In place of calculations or measurements, all entries below give a machine-learned model's estimate of what the named method would yield. Some random noise has been added.

Note that the estimated HSE06 hybrid DFT attachment energy (one extra neutral interstitial joining a neutral cluster, positive if bound) for the complex formed when Cr at an interstitial site joins a complex of one vacancy and four Be on adjoining lattice sites in α-germanium is 1.4 eV.
We report the estimated r2SCAN meta-GGA segregation energy (best interface site versus semiconductor bulk, negative values favour pile-up) for Al on a host lattice site in the interfacial region of V/Si(110) (remark: an idealized interface) as -1.6 eV.
In the case of the (N<sub>O</sub> + N<sub>O</sub>) complex in theta-Al<sub>2</sub>O<sub>3</sub>, the binding energy of the complex (energy released on pairing) for neutral defects from estimated HSE06 hybrid DFT is 0.5 eV.
Modelling a B–Se defect pair (B_i–Se_Sb) in zincblende GaSb with estimated HSE06 hybrid DFT, one finds that the binding energy (positive if they attract) (between neutral defects) is about 1.1 eV.
For an extra Cr atom between lattice sites at the interface of Ni3Ge (Cu3Au type) on SiGe(001) (remark: an idealized interface), we find the estimated r2SCAN meta-GGA energy of segregation (dopant at the optimal interface site minus dopant in the semiconductor) to be -1.80 eV.
The predicted best-site segregation energy for substitutional P at an interface site in the Y/Si(111) stack (remark: an idealized interface), using estimated r2SCAN meta-GGA, is about -2.7 eV.
Here the pairing energy for neutral pair from neutral constituents (positive = bound) for B on Be's site next to Co on Be's site in wurtzite BeO (P63mc) is given by estimated HSE06 hybrid DFT as 2.2 eV.
The estimated r2SCAN meta-GGA value of the relaxed separation energy per unit area for a layer of Ta(110) on a substrate of β-YF3-type YF3(111) with 13.4 atoms/nm² of Cl sandwiched between them (remark: not checked against measurements) is 0.53 J m-2.
When a substitutional Mg impurity at the Ge site paired with a substitutional vanadium impurity at the Ge site in zinc-blende Si0.5Ge0.5 (alloy in an ordered configuration) is treated with estimated HSE06 hybrid DFT, the pair binding energy (neutral defects, energy released on pairing) is 1.49 eV.
Estimated bulk-to-interface segregation energy for NiGe (MnP type) on Si(001) with C occupying one Si site at the interface (remark: an idealized interface) (estimated r2SCAN meta-GGA): about -1.15 eV.
The estimated HSE06 hybrid DFT functional places the pair binding energy (positive means attraction) for neutral defects for substitutional F on the Si site complexed with O at an interstitial site in zincblende Si0.5Ge0.5 (compositionally ordered alloy) at about 1.4 eV.
Evaluating the binding energy Eb (neutral pair from neutral constituents, > 0 is attractive) for interstitial Pd next to interstitial W in 2H-MoS2 (P63/mmc) with estimated HSE06 hybrid DFT gives about 0.95 eV.
The estimated r2SCAN meta-GGA number for the segregation energy (best interface site versus semiconductor bulk, negative values favour pile-up) of a single Sn atom replacing Si sitting between the Ir film and the Si(001) surface (remark: an idealized interface) is -1.1 eV.
The value we adopt for the estimated r2SCAN meta-GGA work of separation (relaxed separated slabs minus the joined interface, per unit area, with the impurity on its preferred side) of In(101)/C-terminated tungsten carbide-type WC(0001) with 4.6e14 C atoms per square centimetre between film and substrate (remark: not checked against measurements) is about 1.5 J m-2.
Q: What is the estimated r2SCAN meta-GGA relaxed separation energy per unit area for an interface holding 7.3e14 atoms/cm² of O between Al(111) and FeB-type ZrSi(210) (remark: not checked against measurements)? A: 1.0 J m-2.
Estimated HSE06 hybrid DFT puts the binding energy (positive if they attract) (between neutral defects) for the complex formed by a C dopant on an O site and Ti at an interstitial site in monoclinic ZrO2 (P21/c, no. 14) at 5.8 eV.
The estimated r2SCAN meta-GGA result for the segregation energy (minimum dopant energy over interface sites minus its energy within the semiconductor) of interstitial B at the Si(001) face beneath a layer of Si0.7Ge0.3O2 (remark: an idealized interface; a learned potential made the glass) is -3.78 eV.
